ML-r2SCAN gives Pb4Ru15Nb3Ti12Lu2 (space group P4/mmm) a G of 65 GPa.
an ML model of a dielectric-dependent hybrid with spin–orbit coupling predicts that the PbZr0.5Ti0.5O3–KNb0.25Sb0.75O3 heterointerface grown on SrTiO3(001) (remark: this method failed a lab check) has a conduction band discontinuity ΔE_c (positive if higher in the second layer) of -1.2 eV.
ML-r²SCAN+rVV10 with HSE06 band edges predicts that the TaN(100)/MoSe2 monolayer junction (remark: this method failed a lab check) has a Schottky barrier height for electrons of 0.5 eV.
ML-HSE06 gives O substituting for P in zinc tin phosphide (space group I-42d) (remark: further charges may be stable) a charge-state transition level (0/-) referenced to the VBM of 1.0 eV.
ML-r²SCAN+U gives SrVP2O8 (space group P-1) a ΔE_f of -2.7 eV/atom.
ML-r²SCAN with HSE06 band edges gives the Ba vacancy in Ca3BaO4 (space group Cm) (under the most favorable growth conditions for the defect) (remark: further charges may be stable) a midgap formation energy of 0.9 eV.
ML-r2SCAN gives LaAgMo2O8 (space group I-4) a predicted bandgap of 2.5 eV.
ML-r²SCAN with HSE06 band edges gives Mg on Na's site in Na2Te (space group Fm-3m) (remark: further charges may be stable) a charge-state transition level (+/0) referenced to the VBM of 2.8 eV.
ML-r²SCAN+rVV10 gives In3NaP2Se2(0 0 1) surface (space group P-4m2) an ionization potential (IP) of 3.7 eV.
ML-r2SCAN gives the HfO2–NbSi interface (remark: a learned potential made the glass) a work per unit area to separate the interface without relaxation of 1.7 J/m².
ML-r2SCAN gives the HfSiO4–Lu3Ti interface, with 2 O/nm² at the interface (remark: a learned potential made the glass; this method failed a lab check) an effective workfunction Φ_eff of 3.7 eV.
ML-r²SCAN with HSE06's shift gives 31.6Ta2O5–52.9HfO2–15.4Sc2O3 glass (mol%) (remark: a learned potential made the glass; this method failed a lab check) a predicted Tauc optical gap of 4.9 eV.